Surrogate-model predictions for known or invented materials (not simulated directly).

SrSnO3(001) (orthorhombic perovskite structure)/Ir(001) interface | ML-r²SCAN+rVV10 (remark: this method failed a lab check) | interfacial work of separation: 2.31 J m-2
MgCO3(10−14) (calcite structure)/In(101) interface | ML-r²SCAN+rVV10 (remark: this method failed a lab check) | interfacial work of separation: 0.32 J m-2